Predictions of a model fitted to DFT for real and hypothetical materials

Formula & Theory & Remark & per-atom formation energy [eV atom⁻¹] \\
\hline
a-Si-Zr-O-N (cation ratio Si:Zr = 94:6, N/(N+O) = 0.2) & ML-r²SCAN+rVV10 & a learned potential made the glass & -2.54 \\
a-In–Ge–S (24 at.% In, 44 at.% Ge and 32 at.% S) & ML-r²SCAN+rVV10 & a learned potential made the glass & -0.19 \\
a-Ge–As–Se–S (4 at.% Ge, 10 at.% As, 75 at.% Se and 11 at.% S) & ML-r²SCAN+rVV10 & a learned potential made the glass & 0.03 \\
a-Hf-Si-Zr-O-N (cation ratio Hf:Si:Zr = 77:21:2, N/(N+O) = 0.15) & ML-r²SCAN+rVV10 & a learned potential made the glass & -3.24 \\
a-Si-Y-O-N (cation ratio Si:Y = 91:9, N/(N+O) = 0.62) & ML-r²SCAN+rVV10 & a learned potential made the glass & -1.79 \\
a-Zn–Si–S (22 at.% Zn, 47 at.% Si and 31 at.% S) & ML-r²SCAN+rVV10 & a learned potential made the glass & -0.28 \\
amorphous Zr65Y27La8 oxide & ML-r²SCAN+rVV10 & a learned potential made the glass & -3.74 \\
a-TiSrHfOx (Ti:Sr:Hf = 82:11:7) & ML-r²SCAN+rVV10 & a learned potential made the glass & -3.37 \\
TiSiB amorphous alloy (atomic ratio Ti:Si:B = 70:10:20) & ML-r²SCAN & a learned potential made the glass & -0.31 \\
amorphous Bi85Nb9Pb6 oxide & ML-r²SCAN+rVV10 & a learned potential made the glass & -1.48 \\
a-Zn-Ga-In-O (cation ratio Zn:Ga:In = 84:13:3) & ML-r²SCAN+rVV10 & a learned potential made the glass & -1.61 \\
amorphous Ge37In36Se17Sn10 oxide & ML-r²SCAN+rVV10 & a learned potential made the glass & -1.70 \\
a-Ge–Sb–S (14 at.% Ge, 29 at.% Sb and 57 at.% S) & ML-r²SCAN+rVV10 & a learned potential made the glass & -0.20 \\
a-SiSrOx (Si:Sr = 78:22) & ML-r²SCAN+rVV10 & a learned potential made the glass & -3.07 \\
W–Co–Sc–B amorphous alloy (39 at.% W, 26 at.% Co, 5 at.% Sc and 30 at.% B) & ML-r²SCAN & a learned potential made the glass & 0.01 \\
Zr–Y–Co amorphous alloy (48 at.% Zr, 45 at.% Y and 7 at.% Co) & ML-r²SCAN & a learned potential made the glass & 0.13 \\